Properties predicted by machine learning (not first-principles results).

[ML-DFT-HSE06] tetragonal Pb3SeS2 [I4/mmm], Br substitutional on Se (Br_Se) (remark: further charges may be stable): charge-state transition level (+1/0) referenced to the VBM = 0.8 eV
[ML-r²SCAN with HSE06 band edges] K2MoH7 [C2/c], H vacancy (remark: further charges may be stable): charge-state transition level (+1/0) referenced to the VBM = 1.3 eV
[ML-r²SCAN with HSE06 band edges] monoclinic Pr2Zr2O7 (praseodymium zirconate) [C2/m], Zr self-interstitial (Zr_i) (remark: further charges may be stable; 4f levels left out): charge-state transition level (+1/0) referenced to the VBM = 4.9 eV
[ML-DFT-HSE06] triclinic silver dimolybdate, interstitial H (H_i) (remark: further charges may be stable): charge-state transition level (+1/0) referenced to the VBM = 2.2 eV
[ML-DFT-HSE06] tetragonal BeCd3Te4 [I-42m], Te self-interstitial (Te_i) (remark: further charges may be stable): charge-state transition level (+1/0) referenced to the VBM = 0.3 eV
[ML-DD-RSH-CAM] ordered inverse spinel zinc orthostannate [P4_122], Sb substitutional on Sn (Sb_Sn) (remark: further charges may be stable): charge-state transition level (+1/0) referenced to the VBM = 4.8 eV
[ML-r²SCAN with HSE06 band edges] cubic Cu3VSe4 (copper vanadium selenide) [P-43m], Mo substitutional on vanadium (Mo_V) (remark: further charges may be stable): charge-state transition level (+1/0) referenced to the VBM = 1.0 eV
[ML-DFT-HSE06] monoclinic Ag2PO3F (silver monofluorophosphate) [C2/c], C substitutional on O (C_O) (remark: further charges may be stable): charge-state transition level (+1/0) referenced to the VBM = 0.5 eV